All values below are estimates from a machine-learned model of what the named method would give, not calculations or measurements. Some random noise has been added.

In this work, the dopant segregation energy for the Li interstitial at the interface of Er5Si3 on Si(111) (remark: an idealized interface) at the surrogate r2SCAN level is -0.3 eV.
For PtSn4 on Si(110) with Mn at an interstitial site at the interface (remark: an idealized interface), the dopant segregation energy (best interface site relative to the semiconductor interior, negative if the interface is preferred) at the surrogate r2SCAN level of theory is -1.45 eV.
The surrogate r2SCAN data give the segregation energy (minimum dopant energy over interface sites minus its energy within the semiconductor) for the RhIn/Si(001) interface with a substitutional Se atom (remark: an idealized interface) as about -2.33 eV.
The surrogate r2SCAN value of the bulk-to-interface segregation energy for Pt at an interstitial site sitting between the GdSi2 film and the Ge(001) surface (remark: an idealized interface) is -3.8 eV.
Our surrogate r2SCAN estimate of the bulk-to-interface segregation energy for TiNi3 (relaxed from COD 1010452) on Si(111) with one H atom in an interstitial position at the interface (remark: an idealized interface) is -0.9 eV.
Going by surrogate r2SCAN, the solute segregation energy (energy with the dopant at its preferred interface site less that with it in the semiconductor) for a single In atom replacing Ge at an interface site in the Ir2Si (Co2Si type)/Ge(111) stack (remark: an idealized interface) should be -1.2 eV.
The short answer is that the surrogate r2SCAN segregation energy per dopant atom for an interstitial F atom at the buried interface of Nb3Sn-covered Si(001) (remark: an idealized interface) is -1.6 eV.
System: the Zn_i defect where Ca meets SiGe(001) (remark: an idealized interface); functional: surrogate r2SCAN; energy of segregation (dopant at the optimal interface site minus dopant in the semiconductor): about -2.67 eV.
Property: interfacial segregation energy (energy at the preferred interface site, taking the semiconductor interior as zero); system: As on the Si sublattice at the plane of contact between Sc and SiGe(110) (remark: an idealized interface); surrogate r2SCAN value: -1.5 eV.
